{"formula": "amorphous LaSiOxNy (La:Si = 67:33, O:N = 79:21)", "xc": "ML-HSE06", "remark": "a learned potential made the glass", "predicted electronic band gap taking tail states into account [eV]": 4.10}
{"formula": "rhombohedral Ti11IrSi24", "sg": "R-3m", "xc": "ML-r2SCAN", "modulus of rigidity [GPa]": 121}
{"formula": "tetragonal CaLaInO2(109) surface", "sg": "I4mm", "xc": "ML-r2SCAN", "surface energy γ [J/m2]": 0.66}
{"formula": "GaN", "sg": "F-43m", "case": "N vacancy", "xc": "ML-HSE06", "remark": "further charges may be stable", "(+/0) defect level above the top of the valence band [eV]": 2.89}
{"formula": "orthorhombic ErPt2Ni(101) surface", "sg": "Pnma", "xc": "ML-r2SCAN", "surface energy γ [J/m2]": 1.74}
{"formula": "Mg7BiCu4Co4O24", "sg": "P1", "xc": "ML-r²SCAN+U", "predicted band gap [eV]": 0.14}
{"formula": "tetragonal CeNi2Sn2", "sg": "P4/nmm", "xc": "ML-r2SCAN", "ΔHf [eV per atom]": -0.52}
{"formula": "monoclinic Ba3SrRu2O9", "sg": "C2/c", "case": "Ba/Sr site exchange, charge: 0", "xc": "ML-r2SCAN", "site-exchange energy for two neighboring atoms [eV]": 1.75}